Estimates for ideal, clean interfaces

Crystal & Method & Remark & Result \\
\hline
CaF$_2$(110) (Fm$\bar{3}$m) with an ErMg(111) (Pm$\bar{3}$m) overlayer & estimated r2SCAN+rVV10 & this method failed a lab check: work of separation & work of separation (WoS) 0.98 J m-2 \\
ZrNi$_3$(0001) (P6$_3$/mmc) with an In(101) (I4/mmm) overlayer & estimated r2SCAN+rVV10 & - & work of separation (WoS) 2.81 J m-2 \\
Sn$_2$S$_3$(001) (Pnma) with a NbN(10$\bar{1}$0) (P$\bar{6}$m2) overlayer & estimated r2SCAN+rVV10 & this method failed a lab check: work of separation & work of separation (WoS) 0.4 J m-2 \\
SnO$_2$(110) (P4$_2$/mnm) with a NbP(001) (I4$_1$md) overlayer & estimated r2SCAN+rVV10 & this method failed a lab check: work of separation & work of separation (WoS) 3.58 J m-2 \\
Hf$_3$Ge$_2$(111) (P4/mbm) with a Ti$_2$C(111) (Fd$\bar{3}$m) overlayer & estimated r2SCAN+rVV10 & - & work of separation (WoS) 4.26 J m-2 \\
NdHg(100) (Pm$\bar{3}$m) with a LaNi$_2$(110) (Fd$\bar{3}$m) overlayer & estimated r2SCAN+rVV10 & - & work of separation (WoS) 2.76 J m-2 \\
InBi(001) (P4/nmm) with a Mo$_3$Ga(110) (Pm$\bar{3}$n) overlayer & estimated r2SCAN+rVV10 & - & work of separation (WoS) 2.89 J m-2 \\
SmSI(0001) (R$\bar{3}$m) with a NbP(103) (I4$_1$md) overlayer & estimated r2SCAN+rVV10 & this method failed a lab check: work of separation & work of separation (WoS) 0.27 J m-2 \\
Ir(001)–β-YF3-structured YF$_3$(001) interface & estimated r2SCAN+rVV10 & this method failed a lab check: a work of adhesion's change between two substrates & interfacial cleavage energy 0.89 J m-2 \\
Au(001)–CuAl2-structured Ta$_2$Si(112) interface & estimated r2SCAN+rVV10 & this method has passed no lab check, and failed one on pairs that react & interfacial cleavage energy 3.35 J m-2 \\
WTe$_2$(001) (Pmn2$_1$) with a ZrSi$_2$(010) (Cmcm) overlayer & estimated r2SCAN+rVV10 & - & work of separation (WoS) 1.33 J m-2 \\
Li$_3$As(10$\bar{1}$1) (P6$_3$/mmc) with a KNdS$_2$(10$\bar{1}$4) (R$\bar{3}$m) overlayer & estimated r2SCAN+rVV10 & - & work of separation (WoS) 0.83 J m-2 \\
Cr(110) (Im$\bar{3}$m) with a Pb(110) (Fm$\bar{3}$m) overlayer & estimated r2SCAN+rVV10 & - & work of separation (WoS) 2.02 J m-2 \\
Hf(0001) (P6$_3$/mmc) with a Th(100) (Fm$\bar{3}$m) overlayer & estimated r2SCAN+rVV10 & - & work of separation (WoS) 2.82 J m-2 \\
AlF$_3$(10$\bar{1}$1) (R$\bar{3}$c) with a TaO$_2$(100) (P4$_2$/mnm) overlayer & estimated r2SCAN+rVV10 & this method failed a lab check: work of separation & work of separation (WoS) 2.19 J m-2 \\
Ar(100) (Fm$\bar{3}$m) with a Mo$_3$Si(100) (Pm$\bar{3}$n) overlayer & estimated r2SCAN+rVV10 & this method failed a lab check: work of separation & work of separation (WoS) 0.2 J m-2 \\
P42/mnm IrO2(100) on Fd-3m Ti2C(110) & estimated r2SCAN+rVV10 & - & work of separation (WoS) 6.86 J m-2 \\
NbIr(101) (P4/mmm) with a Cu(111) (Fm$\bar{3}$m) overlayer & estimated r2SCAN+rVV10 & - & work of separation (WoS) 3.66 J m-2 \\
SrGa$_4$(112) (I4/mmm) with a LiZn(110) (Fd$\bar{3}$m) overlayer & estimated r2SCAN+rVV10 & - & work of separation (WoS) 1.63 J m-2 \\
R-3m PdCoO2(0001) on P6/mmm ScB2(0001) & estimated r2SCAN+rVV10 & - & work of separation (WoS) 6.9 J m-2 \\
Be(0001) (P6$_3$/mmc) with a NbAu$_2$(11$\bar{2}$0) (P6/mmm) overlayer & estimated r2SCAN+rVV10 & - & work of separation (WoS) 3.76 J m-2 \\
PbS(111) (Fm$\bar{3}$m) with a BN(0001) (P6$_3$/mmc) overlayer & estimated r2SCAN+rVV10 & - & work of separation (WoS) 0.25 J m-2 \\
Cu$_3$NbSe$_4$(110) (P$\bar{4}$3m) with a Zr$_5$Al$_3$C(10$\bar{1}$0) (P6$_3$/mcm) overlayer & estimated r2SCAN+rVV10 & this method failed a lab check: work of separation & work of separation (WoS) 1.97 J m-2 \\
CoAl(110) on LaScO3(001) (orthorhombic perovskite structure) & estimated r2SCAN+rVV10 & this method failed a lab check: a work of adhesion's change between two substrates & interfacial cleavage energy 1.56 J m-2 \\